According to ML-r2SCAN, intermetallic Mg5Ni2 [C2/c, monoclinic] has an imaginary relative permittivity (2nk) at 633 nm of 21.1.

According to ML-r2SCAN, intermetallic La2NiPtGa4 [Pmmm, orthorhombic] has an imaginary relative permittivity (2nk) at 633 nm of 16.3.

According to ML-r2SCAN, intermetallic Hf4Ga3 [R-3, rhombohedral] has an imaginary relative permittivity (2nk) at 633 nm of 19.6.

At the ML-r2SCAN level, La4Ti3In2Co3Pd [Immm, orthorhombic] shows an imaginary relative permittivity (2nk) at 633 nm of 23.0.